Machine-learning estimates, not calculations

1. 3C-SiC, F$_\text{i}$-v$_\text{Si}$ pair: surrogate hybrid DFT (HSE06) binding energy (positive if they attract) (v_Si(-1) + F_i(+1) → v_Si–F_i(0)) 4.09 eV